AgGe3Si8Sr2Ti8 in Fmmm, #69; ML-DFT-r2SCAN; plasma energy 2.12 eV
Cu5O4Rh2 in C2/m, #12; ML-DFT-r2SCAN; plasma energy 1.84 eV
Au2Ni6Si in C2/c, #15; ML-DFT-r2SCAN; plasma energy 3.63 eV
ordered Al2.5Ga1.5Cu5Ag in I4/mmm, #139; ML-DFT-r2SCAN; plasma energy 6.53 eV
Am2Mg3SO4 in P-3m1; ML-DFT-r2SCAN; plasma energy 0.90 eV
Hf3N3Ti2Zr4 in C2/c, #15; ML-DFT-r2SCAN; plasma energy 2.39 eV
Ag2Ga2In3 in C2/m, #12; ML-DFT-r2SCAN; plasma energy 6.95 eV
Ir3LaPt2 in Imma, #74; ML-DFT-r2SCAN; plasma energy 4.29 eV
Fe3Pt7 in C2/m, #12; ML-DFT-r2SCAN; plasma energy 4.01 eV
LiCa4Ga in P2/m; ML-DFT-r2SCAN; plasma energy 2.79 eV
La3O2Au2Ge4 in Immm; ML-DFT-r2SCAN; plasma energy 2.78 eV
FeSi6TcTh2 in C222, #21; ML-DFT-r2SCAN; plasma energy 2.21 eV
HfNb3Si5 in C2/c, #15; ML-DFT-r2SCAN; plasma energy 3.09 eV
Au10Dy6Sr4Zn5 in P-4m2, #115; ML-DFT-r2SCAN; plasma energy 2.97 eV
ordered Y5Si2Te1.75Se0.25 in Cmce, #64; ML-DFT-r2SCAN; plasma energy 1.60 eV
Sr3CrTe6Pt3 in R3m; ML-r2SCAN+rVV10; plasma energy 2.12 eV